Surrogate-model predictions

Within ML-estimated r²SCAN+rVV10, NbPd3(001)/GaAs(100) (remark: this method failed a lab check: work of separation) is found to have a work of separation of 3 J m-2.
Within ML-estimated r²SCAN+rVV10, NiSb(10-11)/Sr2TiO4(001) (remark: this method failed a lab check: work of separation) is found to have a work of separation of 1.2 J m-2.
Within ML-estimated r²SCAN+rVV10, Nb5Se4(100)/Cu2GeTe3(010) is found to have a work of separation of 0.4 J m-2.
Within ML-estimated r²SCAN+rVV10, Y2BiO2(101)/BaAg5(10-10) is found to have a work of separation of 1.2 J m-2.
RbNdSe2(10-14)/HfSiO4(101) was studied in ML-estimated r²SCAN+rVV10, where its work of separation equals 1.1 J m-2.
Within ML-estimated r²SCAN+rVV10, MgAu(111)/Ta(100) is found to have a work of separation of 3.2 J m-2.
Within ML-estimated r²SCAN+rVV10, Si3Ge(112) [diamond structure (110)]/Bi2S3(100) is found to have a work of separation of 1.2 J m-2.
Within ML-estimated r²SCAN+rVV10, ZrSiSe(001)/hexagonal C(0001) is found to have a work of separation of 0.3 J m-2.
Rh(110)/AuSn(10-10) was studied in ML-estimated r²SCAN+rVV10, where its work of separation equals 3.3 J m-2.
LaRh2(100)/WO3(001) was studied in ML-estimated r²SCAN+rVV10 (remark: this method failed a lab check: work of separation), where its work of separation equals 2.6 J m-2.
Within ML-estimated r²SCAN+rVV10, Co3O4(100)/NaInSe2(10-14) is found to have a work of separation of 1.3 J m-2.
WSi2(110)/Hf5Ge3(0001) was studied in ML-estimated r²SCAN+rVV10, where its work of separation equals 3.5 J m-2.
Within ML-estimated r²SCAN+rVV10, Ag(100)/ZnIn2Te4(100) (remark: this method failed a lab check: work of separation) is found to have a work of separation of 0.8 J m-2.
Pm-3m ZrRh3(111) on I4/mcm CuAl2(101) was studied in ML-estimated r²SCAN+rVV10, where its work of separation equals 4.1 J m-2.
TaSe3(001)/KErS2(0001) was studied in ML-estimated r²SCAN+rVV10 (remark: this method failed a lab check: work of separation), where its work of separation equals 0.4 J m-2.
Within ML-estimated r²SCAN+rVV10, NiAl(110)/CaS(100) (remark: this method failed a lab check: work of separation) is found to have a work of separation of 0.8 J m-2.
Within ML-estimated r²SCAN+rVV10, F-43m InAs(110) on R-3m BaTiF6(01-12) is found to have a work of separation of 0.3 J m-2.
CoPt(100)/ThOS(001) was studied in ML-estimated r²SCAN+rVV10 (remark: this method failed a lab check: work of separation), where its work of separation equals 2 J m-2.
SbI3(01-12)/Ag2BaSnS4(100) was studied in ML-estimated r²SCAN+rVV10, where its work of separation equals 0.5 J m-2.
TaB(111)/PdSi(011) was studied in ML-estimated r²SCAN+rVV10, where its work of separation equals 3.5 J m-2.
Sr(10-11)/GdNbO4(22-1) was studied in ML-estimated r²SCAN+rVV10 (remark: this method failed a lab check: work of separation), where its work of separation equals 1.6 J m-2.
Within ML-estimated r²SCAN+rVV10, Pd(100)/CuAu(001) is found to have a work of separation of 4 J m-2.
Pt(110)/Sc5Si3(0001) was studied in ML-estimated r²SCAN+rVV10, where its work of separation equals 6 J m-2.
Within ML-estimated r²SCAN+rVV10, ZrRu(100)/MgPd(110) is found to have a work of separation of 3.1 J m-2.
Fm-3m Pt(111) on Pm-3m HfIr3(110) was studied in ML-estimated r²SCAN+rVV10, where its work of separation equals 4.8 J m-2.
YIr2(110)/Co2MnSi(211) was studied in ML-estimated r²SCAN+rVV10, where its work of separation equals 3.9 J m-2.
Within ML-estimated r²SCAN+rVV10, CaGa2As2(10-14)/Cu2ZnSiS4(110) is found to have a work of separation of 0.5 J m-2.
Within ML-estimated r²SCAN+rVV10, Li(110) on Mo-ended Mo3Si(110) (A15 structure) (remark: this method has passed no lab check, and failed one on pairs that react) is found to have a work of separation of 2.4 J m-2.
Ni3Si(110)/Co2Si(100) was studied in ML-estimated r²SCAN+rVV10, where its work of separation equals 5.4 J m-2.
Cu(110)/LaRh(001) was studied in ML-estimated r²SCAN+rVV10, where its work of separation equals 2.7 J m-2.
Within ML-estimated r²SCAN+rVV10, P4/nmm SmSF(001) on P-4m2 InGaSb2(001) [zincblende (100)] is found to have a work of separation of 0.4 J m-2.
CaGeN2(110)/RbSmO2(10-14) was studied in ML-estimated r²SCAN+rVV10, where its work of separation equals 1.3 J m-2.